Surrogate-model predictions for possibly hypothetical materials (not calculations):

## In0.5625Al0.4375As0.375Sb0.625/In0.0625Al0.3125Ga0.625Sb on InP(001)
ML-HSE06 with spin–orbit coupling results
predicted energy gap of In0.0625Al0.3125Ga0.625Sb: 0.84 eV

## InPSb (6.25% Sb)/InP on a (001) In0.25Ga0.75As substrate
ML-HSE06 with spin–orbit coupling results
predicted energy gap of InP: 1.41 eV